Os(0001) on HfGeO4(112) (scheelite structure) | ML-r2SCAN+rVV10 (remark: this method failed a lab check) | interface separation energy: 2.1 J/m2
TiNi3Ge5As2P (P-1) | ML-DFT-r2SCAN | heat of formation: -0.3 eV atom⁻¹
glassy (HfO2)0.651(Al2O3)0.183(ZnO)0.166 | ML-r2SCAN+rVV10 (remark: a learned potential made the glass) | mass per unit volume: 7.5 g/cm^3
LaSmYMgO5Cl (P21/c, monoclinic) | ML-DFT-HSE06 (remark: 4f levels left out) | predicted bandgap: 5.6 eV
Al0.25In0.75P/AlP0.5As0.5 interface on GaAs(001) | ML-HSE06+SOC (remark: this method failed a lab check) | band offset VBM(In0.75Al0.25P) − VBM(AlAs0.5P0.5): 0.2 eV
In0.25Ga0.75As0.6875Sb0.3125/Hg0.1875Zn0.8125Se0.8125Te0.1875 interface on InP(001) | ML-HSE06+SOC (remark: this method failed a lab check) | band offset VBM(In0.25Ga0.75As0.6875Sb0.3125) − VBM(Hg0.1875Zn0.8125Se0.8125Te0.1875): 0.8 eV
TlBaCaH3S (I4mm, tetragonal), (110) slab | ML-DFT-r2SCAN | VBM depth below vacuum: 4.6 eV
Hg0.4375Mg0.5625S0.375Se0.625/GaSb0.6875As0.3125 interface on MgSe0.875Te0.125(001) | ML-HSE06+SOC (remark: this method failed a lab check) | band offset VBM(Hg0.4375Mg0.5625S0.375Se0.625) − VBM(GaAs0.3125Sb0.6875): -1.5 eV
bilayer LuSeBr | ML-r2SCAN+rVV10 (remark: this method failed a lab check) | separation energy per unit area: 0.22 J/m2
Ba2Y2Ge4P4Pd13 (P4mm, tetragonal) | ML-DFT-r2SCAN | predicted bandgap: 0.0 eV
glassy Si5Sb48Se47 (at.%) | an ML model of a learned potential | density (d): 5.2 g/cm^3
V4Mn2C5 (R-3m) | ML-DFT-r2SCAN | incompressibility: 241 GPa
amorphous Ag16Pb13Sb31Se40 | ML-r2SCAN with HSE06's shift (remark: a learned potential made the glass; this method failed a lab check) | predicted Tauc-plot optical bandgap: 0.7 eV
glassy (SiO2)0.788(Y2O3)0.121(Sc2O3)0.091 | ML-DFT-r2SCAN (remark: a learned potential made the glass) | predicted electronic gap counting tail states: 4.6 eV
AlSnTaO6 (P-31c, trigonal), vacancy on the aluminum sublattice | ML-r2SCAN with HSE06 band edges (remark: further charges may be stable) | (0/-) defect level above the top of the valence band: 1.4 eV
Zn4BeS5 (I-4, tetragonal) | ML-DFT-r2SCAN (remark: without LO-TO splitting) | highest optical phonon frequency at Γ: 507 cm-1